P-3m1 Pr2O2S(01-11) on P4mm BaTiO3(110) by ML-r²SCAN+rVV10 -> shortest interatomic distance across the interface 2.05 Å